Neural-network predictions (not simulated directly):

Q: What does ML-r2SCAN+rVV10 give for a-Zr0.61Sn0.39Ox (remark: a learned potential made the glass)?
A: The density is 5.88 g/cm³.

Q: What does ML-r2SCAN+rVV10 give for a-Ge0.52Te0.41Se0.07 (remark: a learned potential made the glass)?
A: The density is 5.43 g/cm³.

Task: estimate the ML-r2SCAN+rVV10 result for a-As0.37Ti0.36S0.14Si0.13 (remark: a learned potential made the glass).
Answer: density 4.55 g/cm³

Q: What does ML-r2SCAN+rVV10 give for a-Zn0.52P0.43In0.05O1.67 (remark: a learned potential made the glass)?
A: The density is 3.99 g/cm³.

Q: What does ML-r2SCAN+rVV10 give for a-Si0.65Ti0.22Ge0.13Ox (remark: a learned potential made the glass)?
A: The density is 2.62 g/cm³.

Task: estimate the ML-r2SCAN meta-GGA result for amorphous Co92Nb8 (remark: a learned potential made the glass).
Answer: density 8.93 g/cm³

Q: What does ML-r2SCAN+rVV10 give for a-Hf0.69B0.25Si0.06O1.88 (remark: a learned potential made the glass)?
A: The density is 7.53 g/cm³.

Task: estimate the ML-r2SCAN+rVV10 result for a-Hf0.34Zn0.28B0.25Ba0.13O1.47 (remark: a learned potential made the glass).
Answer: density 6.32 g/cm³

Q: What does ML-r2SCAN+rVV10 give for amorphous Al94Zr6 oxynitride with 40% N (remark: a learned potential made the glass)?
A: The density is 3.28 g/cm³.

Task: estimate the ML-r2SCAN+rVV10 result for a-Si0.76Zr0.18Mg0.06Ox (remark: a learned potential made the glass).
Answer: density 2.77 g/cm³

Task: estimate the ML-r2SCAN+rVV10 result for a-S0.35Sb0.33Se0.32 (remark: a learned potential made the glass).
Answer: density 4.47 g/cm³

Task: estimate the ML-r2SCAN+rVV10 result for amorphous Zn67Lu17Y16 oxide (remark: a learned potential made the glass).
Answer: density 6.29 g/cm³

Task: estimate the ML-r2SCAN+rVV10 result for a-Ge0.4Sb0.29Te0.18Se0.13 (remark: a learned potential made the glass).
Answer: density 5.53 g/cm³

Q: What does ML-r2SCAN+rVV10 give for a-W0.57La0.28Ti0.15O2.43 (remark: a learned potential made the glass)?
A: The density is 5.84 g/cm³.

Task: estimate the ML-r2SCAN+rVV10 result for a-In0.63Sn0.28Zr0.09O1.69 (remark: a learned potential made the glass).
Answer: density 6.65 g/cm³

Task: estimate the ML-r2SCAN meta-GGA result for amorphous Fe60Si12B16Ni12 (remark: a learned potential made the glass).
Answer: density 7.12 g/cm³

Q: What does ML-r2SCAN+rVV10 give for amorphous Si36Al27Mg19Sr18 oxynitride with 44% N (remark: a learned potential made the glass)?
A: The density is 3.29 g/cm³.

Q: What does ML-r2SCAN meta-GGA give for a-Ge0.32Si0.29W0.26B0.13 (remark: a learned potential made the glass)?
A: The density is 8.54 g/cm³.

Q: What does ML-r2SCAN+rVV10 give for a-Te0.43Sb0.33Ge0.24 (remark: a learned potential made the glass)?
A: The density is 5.77 g/cm³.

Q: What does ML-r2SCAN+rVV10 give for a-Zn0.48Ge0.39Si0.13O1.52 (remark: a learned potential made the glass)?
A: The density is 4.54 g/cm³.

Task: estimate the ML-r2SCAN meta-GGA result for amorphous Ti0.65Al0.24P0.11 alloy (remark: a learned potential made the glass).
Answer: density 4.17 g/cm³

Task: estimate the ML-r2SCAN+rVV10 result for a-Zr0.57Y0.43O1.78 (remark: a learned potential made the glass).
Answer: density 5.38 g/cm³

Q: What does ML-r2SCAN+rVV10 give for a-Ta0.69Ge0.31O2.34 (remark: a learned potential made the glass)?
A: The density is 6.44 g/cm³.

Task: estimate the ML-r2SCAN meta-GGA result for amorphous W47Ti34Al19 (remark: a learned potential made the glass).
Answer: density 10.95 g/cm³

Q: What does ML-r2SCAN meta-GGA give for a-Ge0.88B0.1P0.02 (remark: a learned potential made the glass)?
A: The density is 5.25 g/cm³.

Task: estimate the ML-r2SCAN+rVV10 result for amorphous In73Al16Sn11 oxide (remark: a learned potential made the glass).
Answer: density 6.38 g/cm³

Task: estimate the ML-r2SCAN+rVV10 result for a-La0.52Si0.25Hf0.16Te0.07O1.74 (remark: a learned potential made the glass).
Answer: density 5.92 g/cm³

Task: estimate the ML-r2SCAN+rVV10 result for a-Zn0.71W0.29O1.58 (remark: a learned potential made the glass).
Answer: density 6.02 g/cm³

Task: estimate the ML-r2SCAN+rVV10 result for amorphous Sn32Zn29In22W17 oxide (remark: a learned potential made the glass).
Answer: density 6.58 g/cm³

Task: estimate the ML-r2SCAN+rVV10 result for amorphous silicon boron oxynitride (Si0.86B0.14O1.404N0.351) (remark: a learned potential made the glass).
Answer: density 2.31 g/cm³

Task: estimate the ML-r2SCAN+rVV10 result for amorphous Ge19Si12Te69 (remark: a learned potential made the glass).
Answer: density 5.02 g/cm³

Task: estimate the ML-r2SCAN+rVV10 result for a-Si0.42Hf0.37Y0.21O1.9 (remark: a learned potential made the glass).
Answer: density 5.53 g/cm³